Machine-learning estimates, not calculations

Calculations on the O monovacancy next to C at a site normally held by Zr in ZrSiO4 [I41/amd] with ML-estimated HSE06 (remark: shallow levels aren't counted) yield a 0/-1 level relative to the VBM of 4.61 eV.

Calculations on substitutional Mg on the Mo site and Mg at a site normally held by Mo on neighbouring sites in bulk 2H-MoS2 with ML-HSE06 (remark: shallow levels aren't counted) yield a transition level above valence band (-2/-3) of 0.98 eV.